ML-r2SCAN meta-GGA gives IrRh2Pd8 [Immm] a maximum plasma frequency of 5.12 eV. ML-r2SCAN+rVV10 predicts that SrCaBi [P1] has a maximum plasma frequency of 0.69 eV. ML-r2SCAN meta-GGA predicts that SrCa6Ga2RuAu4 [P-42m] has a maximum plasma frequency of 3.29 eV. ML-r2SCAN meta-GGA gives La9AlGe7PtRh [Pmm2] a maximum plasma frequency of 2.46 eV. ML-r2SCAN meta-GGA gives LaCoPN [P4/mmm] a maximum plasma frequency of 3.94 eV. ML-r2SCAN meta-GGA predicts that Tb2Y6Mn4Ge3Ir3 [Amm2] has a maximum plasma frequency of 2.09 eV. ML-r2SCAN meta-GGA predicts that Sr2Pt2AsGe [Pmc21] has a maximum plasma frequency of 3.78 eV. ML-r2SCAN meta-GGA predicts that LaCu2Zn10 [Fmmm] has a maximum plasma frequency of 5.62 eV. ML-r2SCAN meta-GGA gives Ge4IrPt2Rh [R-3m] a maximum plasma frequency of 5.98 eV. ML-r2SCAN meta-GGA predicts that WNiCu2 [Pmmn] has a maximum plasma frequency of 5.01 eV. ML-r2SCAN meta-GGA predicts that Zr5RhZn4 [P4/mmm] has a maximum plasma frequency of 3.07 eV. ML-r2SCAN meta-GGA predicts that Pt2Cu [Pnma] has a maximum plasma frequency of 4.85 eV. ML-r2SCAN meta-GGA predicts that CaSr6Rh4 [P1] has a maximum plasma frequency of 2.05 eV. ML-r2SCAN meta-GGA predicts that AcMg6Y4 [P-6m2] has a maximum plasma frequency of 2.89 eV. ML-r2SCAN meta-GGA gives Ba12Sr3ZrSn3Pt16 [Cm] a maximum plasma frequency of 2.33 eV. ML-r2SCAN meta-GGA predicts that Ni7Bi2Al2 [C2/m] has a maximum plasma frequency of 4.07 eV.